# Properties predicted by machine learning for real and hypothetical materials

tetragonal ZrRh2Au5Al4 in I4/mmm, no. 139 by ML-DFT (r2SCAN) -> bulk modulus 163 GPa
orthorhombic PtGe2(010) on anti-K2NiF4-type Ca4P2O(001) by ML-r2SCAN+rVV10 with HSE06 band edges (remark: this method failed a lab check) -> Ec − EF at the interface 0.7 eV
SnSi4 in R3m by ML-HSE06+D3 -> predicted E_gap 0.5 eV
Pa(CO3)(SbO4) in P-1 by ML-r2SCAN+U+rVV10 -> mh* 4 m_0
LiMn6O12 in P1 by ML-hybrid DFT (HSE06) -> electronic contribution to the dielectric constant 5.8
Hf14InSbAs3P3 in P1 by ML-DFT (r2SCAN) -> G-modulus 75 GPa
amorphous Si2Tb2O7 on 4H-SiC by ML-r2SCAN with hybrid band edges (remark: a learned potential made the glass; this method failed a lab check; 4f levels left out) -> conduction band lineup (insulator measured from the semiconductor) 1.6 eV
hexagonal Ru7B3(0001) grown on hexagonal Nd2O3(0001), lattice match 2 by ML-r2SCAN+rVV10 (remark: this method failed a lab check) -> work of interfacial separation 1.8 J m-2
Nb3Ir/Si(001) interface, with Ge segregation by ML-DFT (r2SCAN) -> interface energy E_int 0.6 J m-2
melt-quenched amorphous In0.58Ga0.21Zn0.12Zr0.09Ox by ML-DFT (r2SCAN) (remark: a learned potential made the glass) -> static k value 16
Li3ScF6 in P-3c1 by ML-DFT (r2SCAN) -> predicted E_gap 7.6 eV
Dy3CuSnS7 in P63 by ML-DFT (r2SCAN) (remark: without LO-TO splitting) -> ω_max(Γ) 392 cm⁻¹